Learned estimates of DFT results for real and hypothetical materials (not first-principles results):

According to ML-r2SCAN+rVV10, non-crystalline silicon-carbon-nitrogen (93 at.% Si, 3 at.% C and 4 at.% N, ρ = 2.309 g/cm³) (remark: a learned potential made the glass) has an E of 120 GPa.

At the ML-DFT (r2SCAN) level, HgCd2Br6 [P-6] shows an electronic dielectric permittivity εel (r2SCAN meta-GGA) of 4.1.

According to ML-HSE06 with spin–orbit coupling, the GaSb–In0.6875Ga0.3125As0.3125P0.6875 heterointerface, pseudomorphic on InP(001) (remark: this method failed a lab check) has an Ec(second layer) - Ec(first layer) of -0.6 eV.

According to ML-DFT (r2SCAN), the (111) surface of Zr3ZnO [Pm-3m] has a work function φ of 4.2 eV.

According to ML-hybrid DFT (HSE06), Sr4Bi6Te13 [No. 11] has an estimated band gap of 1.0 eV.

According to ML-DFT (r2SCAN), Y2Mg2SnPd4Rh [Fm-3m] has a ħω_p of 5.0 eV.

At the ML-DFT (r2SCAN) level, a-Al2O3 covered by Y3Pt, interfacial oxygen 7 nm⁻² (remark: a learned potential made the glass) shows an ideal work of separation with unrelaxed surfaces of 3.1 J m-2.

At the ML-DFT (PBEsol) level, Ni2PtCuIn2 [No. 26] shows a bulk modulus K of 161 GPa.

At the ML-r2SCAN+rVV10 level, Ta2Ga2Ge4Mo [No. 74] shows a bulk modulus K of 164 GPa.

According to ML-r2SCAN+rVV10, non-crystalline Si0.58Hf0.27Al0.08Ba0.07Ox (remark: a learned potential made the glass) has an E of 76 GPa.

At the ML-r2SCAN+rVV10 level, YPSe3 [No. 148] (temperature: 300) shows a mean κ_lat at 300 K with no phonon–isotope scattering (r2SCAN phonon BTE) of 2.2 W m⁻¹ K⁻¹.

According to ML-hybrid DFT (HSE06), Mn_Ho in HoP5 [No. 11] (remark: further charges may be stable; 4f levels left out) has a (+1/0) thermodynamic transition level above the valence band edge of 0.0 eV.

At the ML-r2SCAN+rVV10 level, a film of Na(100) [Im-3m] on SrS(100) [Fm-3m], coincidence cell 2 (remark: this method failed a lab check) shows an interfacial work of separation of 0.3 J m-2.

At the ML-r2SCAN+rVV10 level, DyH3 [Cmcm] shows a mean κ_lat at 300 K with no phonon–isotope scattering (r2SCAN phonon BTE) of 16 W m⁻¹ K⁻¹.

At the ML-DFT (r2SCAN) level, amorphous SiO2/HfO2 with an oxide layer of 50% Ge and 50% Pm (remark: a learned potential made the glass; this method failed a lab check; the HfO2 is largely crystalline) shows a ΔVT of -0.29 V.

At the ML-r2SCAN+rVV10 with HSE06 band edges level, a Ni3Sn4(100) [C2/m]/PtO2(010) [Pnnm] stack (remark: this method failed a lab check) shows an electron Schottky barrier of 0.9 eV.